Estimated by a model fitted to DFT

| Compound | Space group | System | Functional | Remark | Result |
|---|---|---|---|---|---|
| rhombohedral LaAlO3 | - | Hf_Al-Y_Al pair | estimated HSE06 | - | binding energy (positive if they attract) (Hf_Al(+1) + Y_Al(0) → Hf_Al–Y_Al(+1)) 0.06 eV |
| wurtzite BeO | - | Fe atom at an interstitial site beside the Be vacancy | ML-HSE06 | shallow levels aren't counted | transition level below conduction band (0/-1) 4.27 eV |
| monoclinic HfO2 | - | As on the Hf site next to substitutional Se on the O sublattice | estimated HSE06 | - | binding energy for E_F pinned at mid-gap 1.46 eV |
| 4H-SiC | - | Bi_C-K_Si pair | estimated HSE06 | - | fixed-charge binding energy (q = +3) 1.54 eV |
| sinoite (Si2N2O) | - | Mg_Si-V_N pair | ML-HSE06 | - | binding energy of the +2 complex 2.87 eV |
| wurtzite GaN | - | nearest-neighbor pair of a N atom at an interstitial site and substitutional Cd on the Ga sublattice | ML-estimated HSE06 | - | binding energy (positive if they attract) (Cd_Ga(0) + N_i(+1) → Cd_Ga–N_i(+1)) 1.33 eV |
| monoclinic ZrO2 | P21/c | Fe_Zr-Sc_Zr pair | estimated HSE06 | shallow levels aren't counted | thermodynamic -1/-2 level above the valence band 1.49 eV |
| alpha-Al2O3 | R-3c | Fe_Al-N_O pair | ML-estimated HSE06 | shallow levels aren't counted | transition level above valence band (-1/-2) 5.24 eV |
| HfZrO4 | Pc | 1NN complex of F at a site normally held by O with one Fe atom in an interstitial position, an ordered alloy | ML-predicted HSE06 | shallow levels aren't counted | +1/-1 level relative to the VBM 5.02 eV |
| diamond cubic Si | Fd-3m | Cl interstitial paired with a Cr atom at an interstitial site | ML-HSE06 | - | binding energy (positive if they attract) (Fermi level at the valence band's top) 0.14 eV |
| zinc-blende GaP | - | interstitial Cl next to interstitial Ni | estimated HSE06 | shallow levels aren't counted | location of ε(+2/+1) above the valence band edge 0.08 eV |
| zinc-blende GaAs | - | Zr on the Ga site beside a Ge_Ga substitution | ML-HSE06 | - | binding energy, neutral complex from neutral partners -0.24 eV |